crystal, functional, remark, energy of formation [eV/atom]
"melt-quenched amorphous germanium-antimony-tellurium-selenium (42 at.% Ge, 16 at.% Sb, 25 at.% Te and 17 at.% Se)", ML-r2SCAN+D3, a learned potential made the glass, 0.01
melt-quenched amorphous Al20.3Si12.4La4.9O62.5, ML-DFT (r2SCAN), a learned potential made the glass, -3.15
melt-quenched amorphous (Ga0.85Y0.15)2O3, ML-DFT (r2SCAN), a learned potential made the glass, -2.44
"melt-quenched amorphous germanium-silicon-antimony-selenium (4 at.% Ge, 12 at.% Si, 29 at.% Sb and 55 at.% Se)", ML-r2SCAN+D3, a learned potential made the glass, -0.21
melt-quenched amorphous Si22.5Ta10.1O61.3N6.1, ML-DFT (r2SCAN), a learned potential made the glass, -2.71
melt-quenched amorphous Ga5Ge3Te2, ML-r2SCAN+D3, a learned potential made the glass, -0.19
"melt-quenched amorphous silicon-tellurium-selenium (14 at.% Si, 11 at.% Te and 75 at.% Se)", ML-r2SCAN+D3, a learned potential made the glass, -0.11
"melt-quenched amorphous germanium-selenium-sulfur (39 at.% Ge, 19 at.% Se and 42 at.% S)", ML-r2SCAN+D3, a learned potential made the glass, -0.23